Rough figures, taken from calculations and perturbed at random

Compound	Symmetry	System	Theory	Remark	Result
TiN	Fm-3m	B migration by the interstitial mechanism, rock-salt	approximate r2SCAN	-	migration enthalpy (in all three dimensions) 0.89 eV
Hf0.5Zr0.5O2 in hafnia's polar orthorhombic form, with Hf and Zr in alternate (001) planes	-	As(i) carrying total charge -1	approximate HSE06	-	migration barrier (along [0 0 1]) 0.8 eV
BN	F-43m	Si atom at an interstitial site carrying total charge 0, zinc-blende	approximate r2SCAN	At the highest saddle the closed shell isn't the lowest electronic state	migration enthalpy (in all three dimensions) 6.78 eV
MgO	-	+2 state of S_O bound to a nearest-neighbour O vacancy, rock-salt	approximate HSE06	-	migration energy (in all three dimensions) 2.45 eV
TiO2	-	+4 state of Si in interstitial configuration, anatase	approximate r2SCAN	-	activation energy for migration (in all three dimensions) 1.64 eV
MoS2	P63/mmc	mobile interstitial Cr, q = +1, bulk 2H, unpaired electrons: 5	approximate HSE06	-	rate-limiting migration barrier (within the (0 0 1) plane) 0.55 eV
zinc-blende ZnS	-	-2 state of Ni(Zn) diffusing via V(Zn), unpaired electrons: 2	approximate HSE06	-	migration barrier (in all three dimensions) 1.54 eV
SrTiO3	I4/mcm	Ca migration by the interstitial mechanism, tetragonal, charge +2	approximate r2SCAN	-	rate-limiting migration barrier (in all three dimensions) 1.6 eV
GaP	-	Ge_Ga-V_Ga pair, q = -2, zinc-blende	approximate r2SCAN	-	diffusion barrier (in all three dimensions) 2.73 eV
bulk 2H-WSe2	-	+1 state of Fe on interstitial sites, unpaired electrons: 3	approximate HSE06	-	migration barrier (within the (0 0 1) plane) 0.81 eV
C	-	In_C bound to a nearest-neighbour C vacancy in charge state -2, diamond-cubic, unpaired electrons: 1	approximate r2SCAN	r2SCAN's barrier changed by -0.86 eV from the smaller supercell to the larger, so it may not be converged in the cell's size	hopping barrier for long-range diffusion (in all three dimensions) 10.23 eV
YOF	-	+3 state of Mn on interstitial sites, rhombohedral, unpaired electrons: 4	approximate r2SCAN	r2SCAN's barrier changed by +0.32 eV from the smaller supercell to the larger, so it may not be converged in the cell's size; In r2SCAN a form with the displaced host atom further from the guest, or the host further rearranged, lies up to 0.4 eV below the lowest compact form; In r2SCAN the search met a form with two or more host atoms on other elements' sites, 2.9 eV under the path's top; The r2SCAN search in 96 sites also met a path whose top is at only about 2.0 eV; The lowest form's or the saddle's largest moves, in the smaller cell and then in HSE06, add up to over 0.8 Å, so HSE06's value is less sure	diffusion barrier (within the (0 0 1) plane) 3.15 eV
SiC	F-43m	N migration by the interstitial mechanism, 3C, charge +1, unpaired electrons: 2	approximate r2SCAN	If the spin changes on the way, to 0 unpaired electrons, the barrier in r2SCAN could be as low as 1.42 eV; If the spin changes on the way, to 0 unpaired electrons, the barrier in HSE06 could be as low as 1.19 eV	migration barrier (in all three dimensions) 2.38 eV
NiSi2	-	P_Si bound to a nearest-neighbour Si vacancy, fluorite-type	approximate r2SCAN	-	migration barrier (in all three dimensions) 1.64 eV
WS2	P63/mmc	+3 state of mobile interstitial La, bulk 2H	approximate r2SCAN	r2SCAN's barrier changed by -0.44 eV from the smaller supercell to the larger, so it may not be converged in the cell's size	migration enthalpy (within the (0 0 1) plane) 1.73 eV
rock-salt ZrN	-	Pt_Zr-V_Zr pair	approximate r2SCAN	-	activation energy for migration (in all three dimensions) 3.12 eV
germanium	-	-2 state of C(Ge) diffusing via V(Ge)	approximate HSE06	-	migration enthalpy (in all three dimensions) 2.48 eV
zinc-blende InP	-	Ga_In–V_In pair, q = -3	approximate r2SCAN	-	diffusion barrier (in all three dimensions) 2.06 eV
Cu2O	-	interstitial Ti atom in charge state +2, cuprite	approximate r2SCAN	At the lowest form or the saddle a carrier is only weakly bound, and spreads over much of the supercell; The lowest form's or the saddle's largest moves, in the smaller cell and then in HSE06, add up to over 0.8 Å, so HSE06's value is less sure; At the highest saddle the closed shell isn't the lowest electronic state	long-range migration barrier (in all three dimensions) 0.82 eV
GaSb	F-43m	mobile interstitial N [0], zinc-blende, unpaired electrons: 1	approximate r2SCAN	The search reached its limit of time before it had tried every likely hop, so a lower path is likelier than usual; The final single points moved r2SCAN's barrier by +0.23 eV, so it depends on the k-points, or on which electronic state a run finds	migration enthalpy (in all three dimensions) 0.66 eV
SiO2	P3221	migration of interstitial S, α-quartz, charge 0	approximate HSE06	-	hopping barrier for long-range diffusion (along [0 0 1]) 0.97 eV
GeO2	-	interstitial Mg atoms with charge +2, rutile	approximate r2SCAN	-	long-range migration barrier (along [0 0 1]) 0.3 eV
TaN	P-6m2	vacancy-mediated cobalt diffusion, WC-type, on Ta's site, paired with a vacancy of Ta	approximate r2SCAN	-	migration barrier (within the (0 0 1) plane) 3.13 eV
polar orthorhombic HfO2	-	Sn substituting Hf and migrating via a Hf vacancy [-4]	approximate HSE06	The r2SCAN search in the smaller supercell gave a path whose top lies 0.5 eV above this path's highest saddle in that same cell; The r2SCAN search in 96 sites also met a path whose top is at only about 2.2 eV	migration barrier (along [0 0 1]) 2.83 eV